Crystal & Theory & GB segregation free energy [eV] \\
\hline
nickel containing dissolved tantalum at 850 kelvin & ML-r2SCAN meta-GGA & -0.5 \\
copper containing dissolved thallium at 750 kelvin & ML-r2SCAN meta-GGA & -0.7 \\
molybdenum containing dissolved selenium at 550 kelvin & ML-r2SCAN meta-GGA & -1.5 \\
copper containing dissolved gold at 850 kelvin & ML-r2SCAN meta-GGA & -0.3 \\
copper containing dissolved technetium at 650 kelvin & ML-r2SCAN meta-GGA & -0.3 \\
Se in Al at 800 K & ML-r2SCAN meta-GGA & -0.9 \\
molybdenum containing dissolved iridium at 450 kelvin & ML-r2SCAN meta-GGA & -1.3 \\
aluminum containing dissolved nitrogen at 550 kelvin & ML-r2SCAN meta-GGA & -0.4 \\
Ga in Ag at 500 K & ML-r2SCAN meta-GGA & -0.2 \\
tantalum containing dissolved fluorine at 400 kelvin & ML-r2SCAN meta-GGA & -1.5 \\
Ir in Ru at 450 K & ML-r2SCAN meta-GGA & -0.2 \\
Cl in Al at 600 K & ML-r2SCAN meta-GGA & -1.4 \\